# Machine-learning estimates for materials that may not exist (not calculations)

When the junction between InAs and In$_{0.25}$Al$_{0.625}$Ga$_{0.125}$As$_{0.375}$Sb$_{0.625}$ on a (110) InP substrate is calculated with ML-HSE06 + SOC (remark: this method failed a lab check), the hole barrier from the first layer into the second is -0.21 eV.